## VTe2/PtTe2 monolayer
ML-r2SCAN+rVV10 results
work of separation without relaxation: 0.30 J m⁻²

## BePdW2O8 (P42/m), (310) surface
ML-r2SCAN meta-GGA results
IP: 7.13 eV

## glassy Lu0.39Al0.35Hf0.18Si0.08O1.63
ML-r2SCAN+rVV10 results
remark: a learned potential made the glass
E-modulus: 127 GPa

## As1 Au1 Sc2 Se5 (P6_3/m)
ML-r2SCAN and PBEsol+U results
high-frequency dielectric constant: 15.1

## Bi1 Fr1 Li1 (I4/mmm), (001) slab
ML-r2SCAN meta-GGA results
work function Φ: 1.68 eV

## Cd1 Mg4 S5 (Cmc2_1)
ML-r2SCAN meta-GGA results
formation energy from the elements: -1.48 eV per atom

## amorphous Ga35S40Te25
ML-r2SCAN+D3 results
remark: a learned potential made the glass
predicted bandgap without tail states: 1.57 eV

## As1 Hf4 Se5 (Pmm2)
ML-r2SCAN meta-GGA results
shear modulus G: 46.2 GPa